Estimates, from a fitted model

ML-estimated energy gap [eV]:
IrAuSe0.3S1.7 is 1.29
Sr2.8Ba1.2OTe3 is 2.84
BeAg2GeTe4 is 0.95
MnSi2S4 is 2.49
Mn0.2Zn0.8Cl2 is 5.37
LiNdGa4Se8 is 2.42
TlTb2CuS4 is 1.81
Eu4CO4 is 1.23
GeS0.72Se0.28 is 1.45
Sr1.6Ba0.4YNbO6 is 3.93
GdH2Br0.8Cl0.2O2 is 5.63
K1.12Cs0.88Ag4S3 is 1.39
BeGeAs2 is 1.44
ScKZrS4 is 1.97
Tb2Ti2S7 is 0.80
Ga2H6OSn is 3.80
KInTi2O6 is 3.40
TaAgTe2O7 is 3.41
NiCl0.1F1.9 is 5.67
V2Bi2PbO9 [Cmc2_1] is 2.36
YTlP2S6 is 2.67
Li5SiSb3 is 1.09
CuIn0.27Ga0.73S1.81Se0.19 is 1.97
AgIn3P2Se2 is 1.00